Machine-learning estimates, not calculations

formula	space group	case	theory	result
cuprite Cu2O	-	P on interstitial sites [+5]	estimated r2SCAN	migration barrier 1.7 eV
ZnTe	F-43m	S substituting Te and migrating via a Te vacancy carrying total charge -2, zinc-blende	estimated r2SCAN	migration barrier 2.15 eV
GaSb	F-43m	F in interstitial configuration in charge state -1, zinc-blende	surrogate HSE06	migration barrier 0.9 eV
GeO2	-	S_O-V_O pair in the +2 charge state, rutile	surrogate r2SCAN	rate-limiting migration barrier 2.58 eV